Rough figures, taken from calculations and perturbed at random

Compound & Space group & Case & Method & Result \\
\hline
hexagonal GaN & - & Be replacing Ga neighboring Ge replacing Ga (BeGa–GeGa) & approximate HSE06 & pair binding energy (E_F = E_v + E_g/2, positive = bound) 0.25 eV \\
monoclinic HfO2 & P21/c & Al on Hf's site next to Zr on Hf's site & approximate HSE06 & (−1/0) charge transition level above the VBM 1.36 eV \\
SiC & F-43m & diffusion of Si-site Ge via Si vacancies, 3C, q = 0, unpaired electrons: 2 & approximate HSE06 & energy barrier for three-dimensional migration 5.16 eV \\
ZrO₂ & P4₂/nmc & H hopping between interstitial positions, tetragonal, q = +1 & approximate r²SCAN & energy barrier for three-dimensional migration 0.36 eV \\